Machine-learning estimates, not calculations

| compound | theory | work of separation [J/m²] |
|---|---|---|
| cubic RuSe$_{2}$ (100)/cubic KMnF$_{3}$ (100) | surrogate r²SCAN+rVV10 | 0.67 |